Every entry in this file is a machine-learned estimate of what the listed functional would return, not a calculated or measured result. Some random noise has been added.

Estimated DFT-r2SCAN | an extra nickel atom between lattice sites sitting between the NiGa (CsCl type) film and the Si(111) surface (remark: an idealized interface) | segregation energy (dopant energy at the best interface site minus that inside the semiconductor) | -2.03 eV
The value we adopt for the estimated DFT-HSE06 capture energy (drop in energy on adding one neutral interstitial to the neutral cluster) of niobium at an interstitial site bound to a cluster of three Se substituted next to a vacancy in diamond cubic silicon is about 1.9 eV.
The entry for the S_i defect at the Ta2C/Si(001) interface (remark: an idealized interface) records the estimated DFT-r2SCAN bulk-to-interface transfer energy (dopant energy at the best interface site minus that in the semiconductor) as -2.68 eV.
For the relaxed film-substrate work of separation of the Sc(0001)/Si2N2O(110) boundary decorated with 4.0e14 atoms/cm² of oxygen (remark: this method failed its lab check), estimated r²SCAN+rVV10 yields about 2.6 J/m².
Checked the estimated DFT-r2SCAN relaxed work of separation (impurity left on the energetically preferred surface) for Mo(110) on TaN-terminated Ta2N(10-11) with nitrogen at 4.9 atoms per nm² between them (remark: not checked against measurements) and got 2.79 J/m².
